Rough figures, taken from calculations and perturbed at random

La2O3 (space group P-3m1), migration of interstitial tantalum, hexagonal, charge +5 | approximate r2SCAN | kinetic barrier to long-range diffusion (within the (0 0 1) plane) 1.42 eV
zinc-blende AlAs, vacancy-assisted Te on As sites (with V_As) with charge 0 | approximate r2SCAN | hopping barrier for long-range diffusion (in all three dimensions) 2.47 eV